WB2 on top of AlAs (001)
functional: ML-r2SCAN with HSE06 band edges
remark: this method failed a lab check
E_c − E_F at the interface: 0.75 eV

Au (111) (Fm-3m)/OsSb2 (010) (Pnnm) Schottky contact
functional: ML-r2SCAN+rVV10 with HSE06 band edges
remark: this method failed a lab check
E_c − E_F at the interface: 0.10 eV

tungsten tantalum boride WTaB (space group Cmcm, orthorhombic), (100) surface
functional: ML-r2SCAN meta-GGA
E_vac − E_F: 4.24 eV

Mo6AgSe6 (2L)
functional: ML-r2SCAN+rVV10
remark: this method failed a lab check
work of separation: 0.360 J/m^2

AcAsO4·H2O (space group C2/c)
functional: ML-r2SCAN meta-GGA
electron effective mass m*: 0.47 m_0

copper magnesium cobalt oxide CuMg2Co3O8 (space group R3m, rhombohedral)
functional: ML-r2SCAN+U+rVV10
predicted band gap: 0.06 eV

BiBr4F2La2N (space group R-3c, rhombohedral)
functional: ML-r2SCAN+rVV10
electron effective mass m*: 1.33 m_0

LaNi2Au intermetallic (space group Pmma, orthorhombic), (001) surface
functional: ML-r2SCAN meta-GGA
γ_surf: 0.81 J/m^2

Pnma Ca2Si(100) on Pm-3m KZnF3(100)
functional: ML-r2SCAN+rVV10
remark: this method failed a lab check
work of separation: 2.29 J/m^2

lanthanum gold antimonide La5Au2Sb (space group I4/mcm, tetragonal)
functional: ML-DFT (PBEsol)
formation energy: -0.75 eV per atom

(0001)-oriented CdKPrS4Zn surface (space group P3m1, trigonal), from the bulk band edges
functional: ML-HSE06 hybrid DFT
remark: 4f levels left out
ionization potential (IP): 3.53 eV

AlN2Te4 (space group Cmcm, orthorhombic)
functional: ML-r2SCAN meta-GGA
modulus of rigidity (G): 10.0 GPa

W3Mn/HfO2
functional: ML-r2SCAN meta-GGA
remark: a learned potential made the glass; this method failed a lab check
effective work function: 3.89 eV

Mg3Ni2O10SiTe (space group P-1, triclinic), Mn at the Ni position
functional: ML-DD-RSH-CAM
remark: further charges may be stable
transition level ε(+/0) measured from the VBM: 2.93 eV

magnesium zinc sulfide MgZn2S3 (space group Cmc2_1, orthorhombic), Fe at the Mg position
functional: ML-HSE06 hybrid DFT
remark: further charges may be stable
transition level ε(+/0) measured from the VBM: 0.95 eV

ScTi3In12 (space group Im-3m)
functional: ML-r2SCAN, from the Fermi surface
average unscreened plasma frequency: 3.37 eV

CsScCdS3 (space group Cmcm)
functional: ML-HSE06 hybrid DFT
predicted band gap: 3.26 eV

amorphous Ge13Sb25Se43As19
functional: ML-r2SCAN meta-GGA
remark: a learned potential made the glass
static relative permittivity ε_r: 18.8

amorphous Si39Al37Sc24 oxide
functional: an ML model of a learned potential
mass density (ρ): 2.78 g/cm3

Hf (space group R-3m), dilute Mn solute
functional: ML-r2SCAN+rVV10
enthalpy of solution from the pure element: 0.53 eV

Al0.875In0.125N/Mg0.25Cd0.125Zn0.625O heterojunction, pseudomorphic on Al0.5625Ga0.4375N(0001)
functional: ML-HSE06 + spin-orbit coupling
remark: this method failed a lab check
VBO (first layer − the second layer): -0.40 eV

CaYPd6Cu4 intermetallic (space group P6/mmm, hexagonal)
functional: ML-DFT (PBEsol)
B_0: 140 GPa

La3AgAu3 (space group Imm2)
functional: ML-r2SCAN meta-GGA
plasma frequency ω_p: 3.23 eV

As2KPRb (space group Fmmm, orthorhombic)
functional: ML-r2SCAN+rVV10
formation energy: -0.52 eV per atom

La2Zr12CuPt3 intermetallic (space group Cmmm, orthorhombic)
functional: ML-r2SCAN meta-GGA
B_0: 96 GPa

Ca3NbO5 (space group P21)
functional: ML-r2SCAN, quasi-harmonic to first order
mean linear thermal expansion coefficient at 300 K from r2SCAN: 9.7 ×10⁻⁶ K⁻¹

Hf4InAsSe2 (space group P-6m2)
functional: ML-r2SCAN meta-GGA
predicted band gap: 0.00 eV

Nb5Rh4Sn4 intermetallic (space group I4/m, tetragonal)
functional: ML-r2SCAN meta-GGA
plasma frequency ω_p: 2.33 eV

strontium aluminum hafnium oxide SrAl2HfO6 (space group R3, rhombohedral), absolute temperature 300 K
functional: ML-r2SCAN meta-GGA
lattice thermal conductivity κ_pure of isotopically pure material: 6.4 W m-1 K-1

lisiguangite (BiCuPtS3), F at the S position, growth conditions giving the lowest defect formation energy
functional: ML-r2SCAN with HSE06 band edges
remark: further charges may be stable
formation energy with the Fermi level at midgap: 1.29 eV

VOBr2 (2L)
functional: ML-r2SCAN+rVV10
remark: this method failed a lab check
work of separation: 0.235 J/m^2

amorphous 38.9Al2O3–50SiO2–11.1SrO (mol%)
functional: ML-r2SCAN meta-GGA
remark: a learned potential made the glass
predicted band gap (tail states included): 4.36 eV